All values below are estimates from a machine-learned model of what the named method would give, not calculations or measurements. Some random noise has been added.

At the estimated HSE06 level, the defect-defect binding energy for a single Cr atom replacing Si and the Re_Si substitutional defect in adjacent positions in the SiGe, ordered as zinc blende (the real alloy is random) lattice (remark: all defects neutral) is 0.4 eV.
Estimated bulk-to-interface transfer energy (dopant energy at the best interface site minus that in the semiconductor) for C at a site normally held by Si at the SiGe(001) face beneath a layer of V3Si (remark: an idealized interface) (estimated r2SCAN): -2.5 eV.
For reference, the estimated r2SCAN bulk-to-interface segregation energy for the Pt interstitial at the interface between In and SiGe(001) (remark: an idealized interface) is about -2.6 eV.
Result for Ni at an interstitial site at the buried interface of LaSi2-covered SiGe(001) (remark: an idealized interface), estimated r2SCAN level, best-site segregation energy: -1.54 eV.
Result for an extra Hf atom between lattice sites adjacent to the Mg-on-C substitution in C (Fd-3m), estimated HSE06 level, neutral-state binding energy: 9.2 eV.
As for an overlayer of Ir(111) on CaWO4(001) (scheelite structure) with C impurities at 7.3e14 cm⁻² at the buried interface (remark: not checked against measurements), the interfacial work of separation with estimated r2SCAN comes out at 0.0 J/m2.
Within estimated r2SCAN, the interfacial work of separation for a layer of Cu3Au(111) on a substrate of C49-type TiSi2(111) with 2.9e14 H atoms per square centimetre sandwiched between them (remark: not checked against measurements) comes to 1.99 J/m2.
Turning to interstitial Na in the interfacial region of Pt2Si (ThH2 type)/Si(110) (remark: an idealized interface), the estimated r2SCAN segregation energy (dopant energy at the best interface site minus that inside the semiconductor) amounts to about -1.6 eV.
For reference, the estimated HSE06 binding energy (energy released when two neutral defects form a neutral pair) for a defect pair in AlN (P63mc) with Bi on the N sublattice next to Cr at an interstitial site is 0.88 eV.
